These notes report only estimates from a machine-learned model of what the named methods would give, not calculations or measurements. Some random noise has been added.

Here the relaxed film-substrate work of separation for a layer of magnesium(0001) on a substrate of dititanium nitride (111) with a sheet density of 1.3e15 S atoms per cm² sandwiched between them (remark: not checked against measurements) is given by ML-r2SCAN as about 2.34 J/m^2.
With exchange and correlation described by ML-r2SCAN, the dopant segregation energy (best interface site relative to the semiconductor interior, negative if the interface is preferred) for N on a host lattice site at the interface that silicon(111) forms with rhenium monosilicide (relaxed from COD 4124670) (remark: an idealized interface) is about -1.3 eV.
In this work, the relaxed adhesion energy (work per area to split the interface, minimized over which surface keeps the impurity) for a film of silver(111) on Ti-terminated Ti2SC(0001) with C at a coverage of 1/4 ML at the interface (remark: not checked against measurements) at the ML-r2SCAN level is 2.27 J/m^2.
The ML-r2SCAN value of the dopant segregation energy (best interface site relative to the semiconductor interior, negative if the interface is preferred) for interstitial Mn at the junction of erbium monosulfide (relaxed from COD 1527342) and silicon(111) (remark: an idealized interface) is -0.9 eV.
The ML-HSE06 prediction for the E_bind for neutral defects (positive if bound) of a defect pair of Zn on a lattice site and Sb on a lattice site in diamond cubic Si is 1.9 eV.
Going by ML-HSE06, the binding energy (positive if they attract) (between neutral defects) for Al incorporated on the Si sublattice next to Au incorporated on the Ge sublattice in zinc-blende SiGe (F4̄3m, no. 216, an ordered alloy) should be 0.7 eV.
Here the work of separation (relaxed, with the impurity staying on whichever surface gives the lower energy) for the platinum(001)/α-cristobalite-structured silica(101) junction incorporating 4.1e14 H atoms per square centimetre (remark: this method failed a lab check: a work of adhesion's change between two substrates) is given by ML-r2SCAN+rVV10 as 0.4 J/m^2.
The entry for C substituting for Ge at the germanium(111) face beneath a layer of Ca5Si3 (remark: an idealized interface) records the ML-r2SCAN dopant segregation energy as -0.3 eV.
With the ML-r2SCAN+rVV10 functional, the relaxed work of separation (impurity left on the energetically preferred surface) for bismuth(0001) deposited over 1.14 ML of P on nickel disilicide (110) (remark: this method has passed no lab check, and failed one on pairs that react) works out to 0.6 J/m^2.
Note on a Si–Sc defect pair (Si_O–Sc_i) in corundum (Al2O3): binding energy (positive if they attract) (between neutral defects) with ML-HSE06 is about 5.21 eV.
Note that the ML-r2SCAN+rVV10 interfacial work of separation for an interface holding O at a coverage of 2/3 ML between ruthenium(0001) and BaO-terminated barium stannate (001) (remark: this method failed a lab check: a work of adhesion's change between two substrates) is 0.3 J/m^2.
For F on O's site next to interstitial C in HfSiO4 (I41/amd), the E_b (neutral pair from neutral constituents, energy cost of separating the pair) expected from ML-HSE06 is about 3.2 eV.
For the Hf interstitial added to the vacancy-dopant cluster Ge2V in diamond cubic Si (Fd-3m), the interstitial detachment energy (cost of moving the added interstitial far from the cluster, all species neutral) at the ML-HSE06 level of theory is about 4.0 eV.
ML-r2SCAN puts the interface segregation energy (referenced to the dopant inside the semiconductor, negative if the best interface site attracts it) for one Ru atom in an interstitial position at the interface between NbIr (relaxed from COD 2310164) and SiGe(100) (remark: an idealized interface) at about -2.42 eV.
The pair stabilization energy (energy saved by combining two neutral defects into a neutral complex) that ML-HSE06 assigns to a single N atom replacing S directly beside H substituting for S in 1L molybdenum disulfide is about 0.9 eV.
Method: ML-HSE06; property: interstitial-to-cluster binding energy; structure: a single Pd interstitial attached to the dopant-decorated vacancy N3V in diamond-cubic Ge (Fd-3m) (remark: all defects neutral); value: 1.8 eV.
